Rough figures, taken from calculations and perturbed at random.

For a system consisting of the (Li_i + Mg_Zn) complex in wurtzite zinc(II) oxide, the approximate hybrid DFT (HSE06) Eb (positive = bound) for neutral pair from neutral constituents is about 0.09 eV.
For a system consisting of In_i diffusion in yttrium aluminum garnet (Ia-3d, no. 230, garnet, q = +1), the approximate DFT (r2SCAN) E_mig for 3D diffusion is 0.5 eV.
In approximate DFT (r2SCAN), the segregation energy at the most favourable site associated with rhodium containing dissolved lithium at 900 kelvin is 0.1 eV.
With exchange and correlation described by approximate DFT (r2SCAN), the ΔE_seg (bulk Si → interface) for Al_Si at the GaP/Si(001) heterointerface (1.69×10¹⁴ atoms/cm²) is -1.1 eV.
With the approximate PBE0 functional, the Eb (positive = bound) for La_Hf⁻ + N_O⁻ -> (La_Hf-N_O)²⁻ for the (N_O + La_Hf) complex in o-hafnia (Pca2_1, no. 29) works out to about -0.24 eV.
The approximate DFT (r2SCAN) functional places the interface segregation energy with respect to a bulk-like site in Si0.25Ge0.75 for Bi substituting for Ge or Si at the interface of Ge grown on Si0.25Ge0.75(001) (1.59×10¹⁴ atoms/cm²) (remark: the alloy is an ordered stand-in) at 0.00 eV.
